None of the values below was calculated or measured; each is a machine-learned estimate of what the named method would yield. Some random noise has been added.

For the relaxed work of separation (cost per unit area of detaching the film, with the impurity on the more favourable face) for Nb(110)/NbB(111) (CrB structure) with 0.94 ML of Cr between film and substrate (remark: this method has passed no lab check, and failed one on pairs that react), the ML-r2SCAN+rVV10 value is 4.69 J/m².
Using ML-r2SCAN, we find that the impurity-modified work of separation for Co(0001) on Al-ended 211 MAX-type Ti2AlC(0001) with 4.1 B atoms per square nanometre where the two meet (remark: not checked against measurements) is 4.3 J/m².
Entry for Ag(001) in contact with ζ-Fe2N-type W2C(111) across an interface containing 8.2e14 atoms/cm² of Cl (remark: this method has passed no lab check, and failed one on pairs that react): ML-r2SCAN+rVV10 relaxed separation energy per unit area = about 0.5 J/m².
Note that the ML-r2SCAN film-substrate work of separation (including relaxation, with the impurity remaining on the surface where it is more stable) for a film of W(110) on SiO2(111) (α-cristobalite structure) with F at 0.80 monolayer coverage at the interface (remark: not checked against measurements) is 0.2 J/m².
For a film of Sn(100) on MoSi-ended Mo3Si(001) (A15 structure) with S at 8.4 atoms per nm² at the interface (remark: this method has passed no lab check, and failed one on pairs that react), the relaxed interfacial work of separation at the ML-r2SCAN+rVV10 level of theory is 0.55 J/m2.
In this work, the relaxed work of adhesion for Ru(0001) bonded to MoO3(100) (molybdite structure) with 10.4 H atoms per square nanometre in between (remark: not checked against measurements) at the ML-r2SCAN level is 0.4 J/m².
We report the ML-r2SCAN impurity-modified work of separation for VB(101) (CrB structure) coated with Sc(0001), with Cl at an areal density of 5.9 nm^-2 at the boundary (remark: not checked against measurements) as 1.7 J/m2.
The value we adopt for the ML-r2SCAN+rVV10 relaxed separation work (lower of the values for leaving the impurity on the film or on the substrate) of a layer of Ag(001) on a substrate of C40-type TaSi2(0001) with 9.1e14 Ti atoms per square centimetre sandwiched between them (remark: this method has passed no lab check, and failed one on pairs that react) is 3.03 J/m².
With the ML-r2SCAN functional, the relaxed film-substrate work of separation for a layer of Pb(001) on a substrate of tugarinovite-type WO2(111) with Mn at a coverage of 1.44 ML sandwiched between them (remark: not checked against measurements) works out to about 1.8 J/m2.
At the ML-r2SCAN level, the impurity-modified work of separation for the La(001)/YF3(010) (β-YF3 structure) stack with N impurities at 8.4e14 cm⁻² between the layers (remark: not checked against measurements) is 1.2 J/m2.
The ML-r2SCAN value of the work of separation (relaxed separated slabs minus the joined interface, per unit area, with the impurity on its preferred side) for the Ca(111)-on-N-ended Ta2N(11-21) (ε-Fe2N structure) interface carrying N at a dose of 4.9e14 cm^-2 (remark: not checked against measurements) is 0.98 J/m².
With exchange and correlation described by ML-r2SCAN+rVV10, the relaxed separation work (lower of the values for leaving the impurity on the film or on the substrate) for In(101) deposited over F at 1/3 monolayer coverage on α-cristobalite-type SiO2(101) (remark: this method failed a lab check: a work of adhesion's change between two substrates) is about 0.7 J/m2.
Q: What is the ML-r2SCAN work of separation for Ta(110) bonded to YTaO4(010) (M′-fergusonite structure) with Mn at 9.3 atoms per nm² in between (remark: not checked against measurements)? A: 1.35 J/m2.
The value we adopt for the ML-r2SCAN work of separation after relaxation of the interface between TiN(001) and NbB(010) (CrB structure) containing O at 1/4 monolayer coverage (remark: not checked against measurements) is 0.9 J/m2.
In the ML-r2SCAN+rVV10 description of the Sb(0001)/WO2(111) (tugarinovite structure) interface after the addition of 10.9 O atoms per square nanometre (remark: this method has passed no lab check, and failed one on pairs that react), the work of adhesion (energy per area to part the interface into relaxed surfaces, leaving the impurity where the energy is lower) is 0.3 J/m2.
What does ML-r2SCAN+rVV10 give for the impurity-modified work of separation of Cu(111) on B-ended MgB2(10-14) (aluminium diboride structure) with Cl at a dose of 1.2e15 cm^-2 between them (remark: this method has passed no lab check, and failed one on pairs that react)? 0.4 J/m2.
Note on Bi(0001) on Al-ended 211 MAX-type V2AlC(0001) with 1.4e15 atoms/cm² of F between them (remark: not checked against measurements): relaxed film-substrate work of separation with ML-r2SCAN is 0.3 J/m².
